* Ca3Sb2Zn4O16 (C2/c): ML-r2SCAN shifted to the HSE06 gap reciprocal dispersive power 36